Estimated by a model fitted to DFT

Compound & Space group & Case & Theory & Result \\
\hline
TiO2 & I41/amd & -3 state of As(Ti) diffusing via V(Ti), anatase & estimated HSE06 & hopping barrier for long-range diffusion 2.46 eV \\
CaF2 & Fm-3m & Y migration by the vacancy mechanism, fluorite-type, on Ca's site, paired with a vacancy of Ca, charge -1 & ML-estimated r2SCAN & migration enthalpy 2.82 eV \\
Sc2O3 & Ia-3 & interstitial Cd atoms with charge 0, bixbyite & ML-estimated r2SCAN & migration barrier 1.21 eV \\
MgO & Fm-3m & +3 state of the Cl_O–V_O complex, rock-salt & surrogate r2SCAN & migration barrier 2.33 eV \\
ZnTe & - & substitutional Ag on the Zn sublattice diffusing with a Zn vacancy in the -1 charge state, zinc-blende & estimated HSE06 & long-range migration barrier 1.33 eV \\
3C-SiC & - & 0 state of Bi_C with a neighbouring V_C & ML-predicted r2SCAN & migration barrier 5.58 eV \\
tetragonal ZrO2 & - & Cr on interstitial sites carrying total charge +3 & ML-HSE06 & migration energy 2.47 eV \\
Y3Al5O12 & Ia-3d & Hf atom at an interstitial site with charge +2, garnet & estimated HSE06 & hopping barrier for long-range diffusion 1.44 eV \\
GeO2 & P42/mnm & Co in interstitial configuration carrying total charge +1, rutile & ML-HSE06 & rate-limiting migration barrier 0.58 eV \\
C & Fd-3m & migration of interstitial Al, diamond-cubic, charge -1 & surrogate r2SCAN & energy barrier for diffusion (excluding formation) 3.22 eV \\
wurtzite BeO & - & Nb_Be–V_Be pair [-1] & ML-estimated r2SCAN & diffusion barrier 2.57 eV \\
NiSi2 & Fm-3m & indium migration by the vacancy mechanism, fluorite-type, on Si's site, paired with a vacancy of Si & surrogate r2SCAN & migration enthalpy 2.18 eV \\
fcc Cu & - & As on Cu moving with a neighbouring V_Cu & ML-estimated r2SCAN & hopping barrier for long-range diffusion 0.84 eV \\
crystalline InGaZnO4, with Ga and Zn ordered in rows & - & interstitially diffusing Co, q = 0 & estimated HSE06 & long-range migration barrier 0.37 eV \\
Rh & - & vacancy-mediated Zr_Rh (V_Rh partner), fcc & estimated r2SCAN & activation energy for migration 1.91 eV \\
hafnon, HfSiO4 & - & I_O bound to a nearest-neighbour O vacancy with charge +1 & surrogate HSE06 & activation energy for migration 4.48 eV \\
Al2O3 & R-3c & N_int with charge -1, corundum & surrogate r2SCAN & energy barrier for diffusion (excluding formation) 1.77 eV \\
SnO2 & P42/mnm & Br in interstitial configuration carrying total charge -1, rutile & ML-estimated r2SCAN & migration barrier 0.39 eV \\
BN & F-43m & +1 state of Ru on interstitial sites, zinc-blende & ML-estimated r2SCAN & hopping barrier for long-range diffusion 1.79 eV \\
HfO2 & - & diffusing Br interstitials [+3], polar orthorhombic & ML-r2SCAN & kinetic barrier to long-range diffusion 1.62 eV \\
Si2N2O & Cmc21 & Mn migration by the interstitial mechanism, orthorhombic, charge 0 & ML-predicted r2SCAN & energy barrier for diffusion (excluding formation) 0.43 eV \\
Ge & Fd-3m & interstitially diffusing Mn in the 0 charge state, diamond-cubic & ML-estimated HSE06 & activation energy for migration 0.32 eV \\
ZnSe & F-43m & Co migration by the interstitial mechanism, zinc-blende, charge 0 & surrogate r2SCAN & migration barrier 0.27 eV \\
LaAlO3 & - & Si interstitial [0], rhombohedral & ML-estimated r2SCAN & diffusion barrier 1.3 eV \\
rock-salt ZrN & - & Re(N) diffusing via V(N) & estimated r2SCAN & migration barrier 3.91 eV \\
TiSi2 & Fddd & P migration by the vacancy mechanism, C54, on Ti's site, paired with a vacancy of Ti & ML-predicted r2SCAN & kinetic barrier to long-range diffusion 3.5 eV \\
In0.5Ga0.5As, with In and Ga in alternate (001) planes (the real alloy is mostly random) & - & I on As moving with a neighbouring V_As in the +1 charge state & ML-estimated HSE06 & migration enthalpy 2.66 eV \\
Ga2O3 & C2/m & interstitial Fe carrying total charge +4, β-phase & surrogate HSE06 & long-range migration barrier 0.93 eV \\
CdTe & - & 0 state of mobile interstitial Be, zinc-blende & ML-estimated HSE06 & energy barrier for diffusion (excluding formation) 0.67 eV \\
GaP & - & Ga-site Be with an adjacent Ga vacancy, q = -4, zinc-blende & ML-r2SCAN & migration barrier 2.05 eV \\
α-quartz SiO2 & - & interstitially diffusing Fe [0] & surrogate r2SCAN & long-range migration barrier 0.29 eV \\
SiGe & - & Fe_int(+2), ordered zinc-blende & ML-r2SCAN & energy barrier for diffusion (excluding formation) 0.75 eV \\